Estimated by a model fitted to DFT

- baddeleyite-type hafnium oxide, zirconium–copper complex (Zr_{Hf}–Cu_{Hf}): ML-predicted HSE06 hybrid DFT binding energy (positive if they attract) (Cu_Hf(-2) + Zr_Hf(0) → Cu_Hf–Zr_Hf(-2)) 0.1 eV